Estimates from a network trained on simulations for real and hypothetical materials (not simulated directly)

ZrAu₇ [P4/mmm, tetragonal] / ML-r2SCAN / formation energy -0.2 eV atom⁻¹
WHf5 [P4/mmm] / ML-r2SCAN / formation energy 0.1 eV atom⁻¹
Sr₂ScWO₆ [R3̄, rhombohedral], neutral O vacancy (VO), oxygen-rich environment / ML-r2SCAN+U / formation enthalpy 6.2 eV
Ru2FeB [Fm-3m] / ML-PBEsol / intrinsic resistivity at 300 K 38 μΩ-cm
H-terminated diamond(001)–Ni₃Sn₄ interface / ML-r2SCAN with HSE06 band edges (remark: this method failed a lab check) / n-SBH 4.9 eV
Hf2Ga3 on InAs(001) / ML-r2SCAN with HSE06 band edges (remark: this method failed a lab check) / n-SBH -0.4 eV
MoB on AlGaN2(0001) / ML-r2SCAN / interfacial energy 2.2 J/m^2
amorphous SiO₂/HfO₂ with a dipole layer of B oxide (10.9×10¹⁴ cations/cm²) / ML-r2SCAN (remark: a learned potential made the glass; this method failed a lab check; the HfO2 is largely crystalline) / change in threshold voltage -0.14 V
Rh₂Si₂Se [P1̄, triclinic] / ML-r2SCAN+rVV10 / estimated E_gap 0.0 eV
CsCuNpTe3 [P21/m] / ML-r2SCAN+rVV10 / electron band mass 4 m0
Na₂AlSiO₃N [Pmn2₁, orthorhombic] / ML-HSE06 / estimated E_gap 4.8 eV
ScInF₆(31̄2̄1) [R3̄, rhombohedral] / ML-r2SCAN / E_vac − E_VBM 9.6 eV
Ge in Cu at 800 K / ML-r2SCAN / ΔG_seg at grain boundaries -0.4 eV
NbPd₂(101) [I4/mmm, tetragonal] / ML-r2SCAN / electron work function 4.6 eV
AgCuAl₂(101̄1) [R3m, rhombohedral] / ML-r2SCAN / surface energy 1.0 J/m^2
BNSO₅F₂ [P1̄, triclinic] / ML-r2SCAN and HSE06 / static dielectric constant κ 4.0
Cs₂GeF₆(111)/Ba₃P₂O₈(0001) interface / ML-r2SCAN+rVV10 (remark: this method failed a lab check) / ideal work of separation (W_sep) 0.4 J/m^2
Zr₂Ni₃Rh(0001) [R3̄m, rhombohedral] / ML-r2SCAN / electron work function 3.6 eV
germanium-antimony-sulfur glass (8 at.% Ge, 26 at.% Sb and 66 at.% S) / ML-r2SCAN+D3 (remark: a learned potential made the glass) / estimated gap without tail states 1.9 eV
ZrSi(112) [I4₁/amd, tetragonal] / ML-r2SCAN / electron work function 4.1 eV
Ra₂Cu₃P₃ClO₁₂ [P1, triclinic] / ML-r2SCAN / hole effective mass 9 m0
MnCo₂₀Al₂B₆ [F4̄3m, cubic] / ML-r2SCAN / ħω_p 2.6 eV
NiB on O-terminated diamond(001) / ML-r2SCAN with HSE06 band edges (remark: this method failed a lab check) / n-SBH 3.1 eV
Sr₂PtH₆ [Cmce, orthorhombic], H-site Ge (GeH) / ML-HSE06 (remark: further charges may be stable) / ε(0/−1) − E_v 1.5 eV